a divanadium carbide/In₂AsP(001) Schottky junction was studied in ML-r2SCAN with HSE06 band edges (remark: this method failed a lab check), where its Ec − EF at the interface equals 0.0 eV.

Within ML-r2SCAN with HSE06 band edges, a V₃Ge/β-Ga₂O₃(001) Schottky junction (remark: this method failed a lab check) is found to have an Ec − EF at the interface of 0.1 eV.

Within ML-r2SCAN with HSE06 band edges, FeAl on Si(110), with segregated S (remark: this method failed a lab check) is found to have an Ec − EF at the interface of 0.3 eV.

Within ML-r2SCAN with HSE06 band edges, a rhenium diboride/silicon(111) Schottky junction (remark: this method failed a lab check) is found to have an Ec − EF at the interface of 0.5 eV.